Estimates, from a fitted model

# ML-estimated band gap [electronvolts]; ML-estimated volume per atom [Å³]; ML-estimated static dielectric constant; ML-estimated highest phonon frequency [cm-1]; ML-estimated thermal conductivity k [W/(cm K)]
rubidium zinc aluminum sulfide RbZn<sub>4</sub>Al<sub>5</sub>S<sub>12</sub> = 3.73, 21.7, 8.5, 513, 0.018
Li<sub>2</sub>SiTeO<sub>6</sub> = 5.12, 10.00, 10.2, 875, 0.042
holmium ytterbium zinc oxide Ho<sub>0.02</sub>Yb<sub>0.98</sub>ZnO<sub>3</sub> = 3.35, 11.77, 18.2, 649, 0.047
TlScS<sub>1.6</sub>Se<sub>0.4</sub>O<sub>8</sub> = 5.06, 14.97, 12.0, 1231, 0.016
Rb6SeI4 = 3.51, 46.6, 5.6, 113, 0.008
RbTaCl6 = 3.54, 28.7, 7.0, 371, 0.0073
cerium zinc tin oxide Ce<sub>3</sub>ZnSn<sub>2</sub>O<sub>9</sub> = 2.67, 13.42, 20.0, 668, 0.025
Ba5P3IO12 = 5.21, 17.45, 10.2, 1114, 0.016
barium holmium sulfide BaHo<sub>2</sub>S<sub>4</sub> = 2.84, 25.4, 13.5, 318, 0.016
Ag2ZnGeTe4 = 0.80, 29.6, 12.1, 224, 0.010
Na2In2SiTe6 = 1.76, 33.7, 10.9, 384, 0.0067
BaGd<sub>2</sub>Cu<sub>0.8</sub>Ag<sub>0.2</sub>O<sub>5</sub> = 2.30, 14.24, 19.9, 668, 0.018
zinc manganese selenide Zn<sub>0.97</sub>Mn<sub>0.03</sub>Se = 2.74, 22.8, 9.2, 226, 0.09
SrAl4Se7 = 3.46, 25.3, 11.4, 420, 0.009
potassium mercury selenide K<sub>2</sub>HgSe<sub>2</sub> = 2.38, 32.4, 8.8, 211, 0.009
Ag0.85Cs0.15InO2 = 2.47, 15.08, 11.0, 612, 0.037
Br22 Co1 Cs6 Ho4 Rb1 = 3.26, 35.7, 6.6, 204, 0.0054
HgCrP2O7 (P-1) = 2.63, 12.82, 8.2, 1207, 0.025
Ba<sub>0.4</sub>Sr<sub>1.6</sub>ZnMoO<sub>6</sub> = 2.73, 12.74, 29.5, 819, 0.021
CsLuZnTe3 = 1.77, 35.0, 11.9, 185, 0.008
Ga4Ge2S3O7 = 3.83, 16.44, 8.0, 816, 0.038
Ag<sub>0.65</sub>Bi<sub>0.1125</sub>Sb<sub>0.3375</sub>Cl<sub>2</sub> = 2.72, 26.1, 14.9, 296, 0.0027
thallium sodium lanthanum chloride Tl<sub>2</sub>NaLaCl<sub>6</sub> = 4.54, 29.4, 13.5, 237, 0.0040
Sr6BiAl3Te12 = 1.14, 33.7, 16.3, 298, 0.0053